Estimated by a model fitted to DFT

SrN$_{2}$O$_{6}$ (100) on a K$_{2}$MgH$_{4}$ (001) substrate; ML-r²SCAN+rVV10; interfacial work of separation 0.32 J/m²
Ti$_{3}$AlN (100) on a Hf$_{3}$Te$_{2}$ (001) substrate; ML-r²SCAN+rVV10; interfacial work of separation 0.98 J/m²
P42/mnm RuO2(100) on Fm-3m LuN(100); ML-r²SCAN+rVV10 (remark: this method failed a lab check: work of separation); interfacial work of separation 1.56 J/m²
CoSi (110) on a PdHg (110) substrate; ML-r²SCAN+rVV10; interfacial work of separation 2.39 J/m²